# Surrogate-model predictions for materials that may not exist

Compound & Symmetry & Theory & Spin polarisation at Fermi level [%] \\
\hline
Co1 Ni2 Pd1 & No. 139 & ML-r²SCAN & -74 \\